# Properties predicted by machine learning for real and hypothetical materials

| formula | symmetry | method | workfunction [eV] |
|---|---|---|---|
| ScNi(1 1 0) | Pm-3m, cubic | ML-r²SCAN+rVV10 | 3.7 |